Predictions of a model fitted to DFT for possibly hypothetical materials (not calculations)

Within ML-r²SCAN+rVV10 and r²SCAN, ZnV2F12 (#2) is found to have a polaron binding energy for electrons of 360 meV.

gadolinium oxyselenide (#164) was studied in ML-r²SCAN, where its polaron binding energy for electrons equals 88 meV.

CaTb2S4 (#122) was studied in ML-r²SCAN, where its polaron binding energy for electrons equals 55 meV.

Within ML-r²SCAN, Ho2CF2 (P-3m1) is found to have a polaron binding energy for electrons of 89 meV.

LaLuAg2Te2Se2 (Cc) was studied in ML-r²SCAN+rVV10 and r²SCAN, where its polaron binding energy for electrons equals 25 meV.

Within ML-r²SCAN, ZrO(SeO4) (#15) is found to have a polaron binding energy for electrons of 243 meV.

KNdO2 (I41/amd) was studied in ML-r²SCAN, where its polaron binding energy for electrons equals 142 meV.

Within ML-r²SCAN, C5H5N5O (P21/c) is found to have a polaron binding energy for electrons of 200 meV.